Wherever a method is named below, the value is a machine-learned estimate of what it would give, not a calculation or measurement. Some random noise has been added.

With exchange and correlation described by ML-estimated HSE, the binding energy (positive if they attract) (between neutral defects) for the Pt_Si-Ag_i complex in diamond cubic Si (No. 227) is about 1.7 eV.
For a system consisting of a nearest-neighbor Si_O–Ca_In pair in monoclinic indium gallium zinc oxide (P2/m, alloy with ordered site occupancy), the ML-estimated HSE E_bind for neutral defects (isolated defects minus complex) is 2.42 eV.
What does ML-estimated r²SCAN give for the segregation energy (dopant energy at the best interface site minus that inside the semiconductor) of As at a site normally held by Si at the plane of contact between amorphous Y0.8Ta0.2O1.7 and SiGe3(001) (remark: an idealized interface; a learned potential made the glass)? -1.2 eV.
This section concerns the complex formed when an interstitial Zn atom joins a complex of one vacancy and one Se on adjoining lattice sites in diamond cubic Si (Fd-3m) (remark: all defects neutral), whose interstitial trapping energy in ML-estimated HSE is about 4.4 eV.
Estimated bulk-to-interface transfer energy (dopant energy at the best interface site minus that in the semiconductor) for one Hf atom in an interstitial position placed at the Hf5Ge3-on-Si(001) interface (remark: an idealized interface) (ML-estimated r²SCAN): -2.97 eV.
We report the ML-estimated r²SCAN segregation energy (dopant energy at the best interface site minus that inside the semiconductor) for an interface between K (bcc) and Si(001) containing substitutional Ga on the Si site (remark: an idealized interface) as about -1.00 eV.
